# Values estimated by a neural network for materials that may not exist

With ML-r2SCAN, we obtain for a-HfO2 with a largely disordered Ta3Ag metal gate (remark: a learned potential made the glass) a work of separation with slabs frozen at the interface geometry of 3.0 J/m^2.

Calculations on crystalline TaAgN2 on amorphous Al2O3 with ML-r2SCAN (remark: a learned potential made the glass) yield a work of separation with slabs frozen at the interface geometry of 1.5 J/m^2.

With ML-r2SCAN, we obtain for a-ZrO2 with a Ni3Mn metal gate (remark: a learned potential made the glass) a work of separation with slabs frozen at the interface geometry of 1.9 J/m^2.

Calculations on a-Al2O3 with a lanthanum antimonide metal gate with ML-r2SCAN (remark: a learned potential made the glass) yield a work of separation with slabs frozen at the interface geometry of 1.7 J/m^2.

Calculations on BaY on amorphous HfSiO4 with ML-r2SCAN (remark: a learned potential made the glass) yield a work of separation with slabs frozen at the interface geometry of 2.6 J/m^2.

With ML-r2SCAN, we obtain for Lu3Bi on amorphous Al2O3 (remark: a learned potential made the glass) a work of separation with slabs frozen at the interface geometry of 2.8 J/m^2.

With ML-r2SCAN, we obtain for a-Al2O3 with a Ni3Mo metal gate, with 7 O/nm² at the interface (remark: a learned potential made the glass) a work of separation with slabs frozen at the interface geometry of 2.0 J/m^2.

With ML-r2SCAN, we obtain for a-SiO2 with a crystalline zirconium carbide metal gate (remark: a learned potential made the glass) a work of separation with slabs frozen at the interface geometry of 1.2 J/m^2.